Estimated by a model fitted to DFT

| Compound | Method | Remark | Ideal work of separation [J m⁻²] |
|---|---|---|---|
| P-421c Pd4S(110) on Fm-3m Cu(111) | surrogate r2SCAN+rVV10 | - | 3.2 |
| rutile-type RuO2(100) grown on orthorhombic ThSe2(100) | surrogate r2SCAN+rVV10 | this method failed a lab check: work of separation | 1.5 |